Surrogate-model predictions

According to surrogate r2SCAN+rVV10, Ti (0001) deposited on SrMoO$_3$ (110) (remark: this method has passed no lab check, and failed one on pairs that react) has an interfacial cleavage energy of 3.67 J m-2.
According to surrogate r2SCAN+rVV10, I41/amd Sn(101) on Fd-3m Si(111) (remark: this method failed a lab check: work of separation) has a work of separation (WoS) of 2.04 J m-2.
According to surrogate r2SCAN+rVV10, C15 ZrW$_2$ (110)/fcc Cu (110) has a work of separation (WoS) of 4.3 J m-2.
According to surrogate r2SCAN+rVV10, P42/n Zr3Si(110) on I4/mmm BaO2(001) (remark: this method failed a lab check: work of separation) has a work of separation (WoS) of 7.4 J m-2.
According to surrogate r2SCAN+rVV10, cubic ThN (100)/tetragonal HfO$_2$ (100) (remark: this method failed a lab check: work of separation) has a work of separation (WoS) of 1.64 J m-2.
According to surrogate r2SCAN+rVV10, Fd-3m LaRu2(111) on Fm-3m Rh(111) has a work of separation (WoS) of 3.65 J m-2.
At the surrogate r2SCAN+rVV10 level, P4/mbm Ta3B2(111) on Cmcm YGe(001) shows a work of separation (WoS) of 2.96 J m-2.
At the surrogate r2SCAN+rVV10 level, P4/mmm TaRu(101) on Im-3m Ta(111) shows a work of separation (WoS) of 4.42 J m-2.
At the surrogate r2SCAN+rVV10 level, I4/mcm Ta2B(211) on P63/mmc V2AlC(10-10) shows a work of separation (WoS) of 3.07 J m-2.
At the surrogate r2SCAN+rVV10 level, D0a TaNi$_3$ (001)/CsCl-type TbZn (110) shows a work of separation (WoS) of 3.42 J m-2.
According to surrogate r2SCAN+rVV10, hexagonal NbAu$_2$ (10-10)/L12 VIr$_3$ (111) has a work of separation (WoS) of 5.2 J m-2.
According to surrogate r2SCAN+rVV10, bcc Na (110)/antiperovskite K$_3$OI (100) (remark: this method failed a lab check: work of separation) has a work of separation (WoS) of 0.44 J m-2.